Estimated by a model fitted to DFT

{"formula": "AlAs", "sg": "F-43m", "case": "Si migration by the interstitial mechanism, zinc-blende, charge 0", "xc": "ML-estimated DFT-r2SCAN", "migration barrier [eV]": 0.95}
{"formula": "BeO", "sg": "P63mc", "case": "Fe migration by the interstitial mechanism, wurtzite, charge +1", "xc": "ML-estimated DFT-r2SCAN", "migration barrier [eV]": 1}
{"formula": "fluorite-type CaF2", "case": "Pt_i diffusion, neutral charge state", "xc": "ML-estimated DFT-r2SCAN", "migration barrier [eV]": 1.08}
{"formula": "4H-SiC", "case": "Ti_i diffusion, 1+ charge state", "xc": "surrogate DFT-HSE06", "migration barrier [eV]": 2.95}
{"formula": "tetragonal ZrO2", "case": "Ni_i diffusion, 3+ charge state", "xc": "estimated DFT-r2SCAN", "migration barrier [eV]": 2.41}
{"formula": "bulk 2H-WSe2", "case": "Ge_i diffusion, neutral charge state", "xc": "ML-DFT-r2SCAN", "migration barrier [eV]": 1.09}
{"formula": "zinc-blende ZnSe", "case": "Se-vacancy-assisted migration of Se-site C, 2- charge state", "xc": "estimated DFT-r2SCAN", "migration barrier [eV]": 2.37}
{"formula": "hexagonal La2O3", "case": "O-vacancy-assisted migration of O-site I, 1- charge state", "xc": "ML-DFT-r2SCAN", "migration barrier [eV]": 3.12}